Estimates for ideal, clean interfaces

Cc Cu2GeSe3(010) on Cmc21 ZrGeTe4(010) / ML-estimated r²SCAN+rVV10 / work of separation: 0.3 J/m²